* In3HfF7 (space group P1): ML-r²SCAN+rVV10 and r²SCAN highest longitudinal-optic (LO) polar mode frequency 581 cm⁻¹
* Y$_3$O$_3$Se (space group R$\bar{3}$): ML-DFT (r2SCAN) C$_{33}$ 176 GPa
* Sr$_2$Ni$_3$PdGe$_4$ (space group P$\bar{4}$m2): ML-DFT (r2SCAN) Poisson ratio (ν) 0.31
* Li$_2$Hf$_4$Sb$_4$OCl (space group P4/m): ML-DFT (r2SCAN) cohesive energy of the solid 4.7 eV per atom
* junction between InP and Zn$_{0.0625}$Cd$_{0.9375}$S$_{0.9375}$Se$_{0.0625}$, pseudomorphic on InP(001): ML-HSE06 + SOC estimated band gap E$_g$ of InP 1.4 eV
* C$_{18}$H$_{26}$F$_{12}$HgN$_2$Se$_2$S$_2$ (space group P$\bar{1}$): ML-r²SCAN + SOC magnitude of the valence-band spin splitting 0.0 meV
* Hf₂AlSbAu₂S₉ (space group Cm): ML-r²SCAN+rVV10 hydrostatic bulk modulus 38 GPa
* CaGa2Cl8 (space group C2/m): ML-DFT (r2SCAN) electronic band gap at the r2SCAN level without SOC 4.8 eV